A fitted model's guesses for possibly hypothetical materials

compound & space group & case & functional & Tr(κL)/3 of the isotopically pure material at room temperature (BTE, r2SCAN functional) [W/m·K] \\
\hline
Ga4Hf6Po9Se11Te2 & Imm2, orthorhombic & - & ML-r2SCAN+rVV10 & 2.71 \\
MgO6Sn2Zn & R3, rhombohedral & - & ML-r2SCAN & 8.4 \\
Ba3Si2P4 & P21/c & - & ML-r2SCAN+rVV10 & 2.50 \\
Rb4SeTe & P4/mmm, tetragonal & temperature: 300 & ML-r2SCAN & 1.26 \\
Bi2CuO3SbSe2 & C2, monoclinic & - & ML-r2SCAN & 0.89 \\
CaFe2O4-type CaCo2O4 & - & - & ML-r2SCAN & 30.5 \\
HfO8Ta2Zn & C2/c, monoclinic & temperature: 300 & ML-r2SCAN & 3.6 \\
Be2Ge5N8 & Cc, monoclinic & - & ML-r2SCAN & 60 \\